Ba2HfGeO6 (Fm-3m, cubic), at a temperature of 300 K
functional: ML-r2SCAN meta-GGA
four phonon percent of heat carrying phonons scattering: 4.66

NaCr5Se8 (C2/m), at 300 K
functional: ML-r2SCAN meta-GGA
four phonon percent of heat carrying phonons scattering: 16.7

ordered GeTe0.5S0.5 (Pm, monoclinic), at a temperature of 300 K
functional: ML-r2SCAN+rVV10
four phonon percent of heat carrying phonons scattering: 13.1

TlBiO3 (R3c, rhombohedral), at a temperature of 300 K
functional: ML-r2SCAN+rVV10
four phonon percent of heat carrying phonons scattering: 11.0

Na2K3FeO4 (Pnnm, orthorhombic), at a temperature of 300 K
functional: ML-r2SCAN+U
four phonon percent of heat carrying phonons scattering: 17.2

Bi2Ag2SeTe3 (Cm, monoclinic), at a temperature of 300 K
functional: ML-r2SCAN meta-GGA
four phonon percent of heat carrying phonons scattering: 16.5

La4NSe3Cl3 (P63mc), at 300 K
functional: ML-r2SCAN meta-GGA
four phonon percent of heat carrying phonons scattering: 15.0

BaSrLi4SiGeS8 (Cc, monoclinic), at a temperature of 300 K
functional: ML-r2SCAN meta-GGA
four phonon percent of heat carrying phonons scattering: 10.2

Na2BaThF8 (C2, monoclinic), at a temperature of 300 K
functional: ML-r2SCAN meta-GGA
four phonon percent of heat carrying phonons scattering: 16.9

La4Zr3O12 (R-3), at 300 K
functional: ML-r2SCAN meta-GGA
four phonon percent of heat carrying phonons scattering: 9.2

ordered Mg0.75Hg0.25S (Pmn2_1, orthorhombic), at a temperature of 300 K
functional: ML-r2SCAN meta-GGA
four phonon percent of heat carrying phonons scattering: 16.6

Ca14CdZnO16 (Pmmm, orthorhombic), at a temperature of 300 K
functional: ML-r2SCAN+U
four phonon percent of heat carrying phonons scattering: 13.6

Ba2MnTeS2 (Pnma, orthorhombic), at a temperature of 300 K
functional: ML-r2SCAN+rVV10
four phonon percent of heat carrying phonons scattering: 5.52

Cs4Cu3F10 (C2/m), at 300 K
functional: ML-r2SCAN+U
four phonon percent of heat carrying phonons scattering: 15.8

LaMg2VN4 (Pmn2_1, orthorhombic), at a temperature of 300 K
functional: ML-r2SCAN meta-GGA
four phonon percent of heat carrying phonons scattering: 4.02

Bi14O13S8 (R-3, rhombohedral), at a temperature of 300 K
functional: ML-r2SCAN+rVV10
four phonon percent of heat carrying phonons scattering: 13.9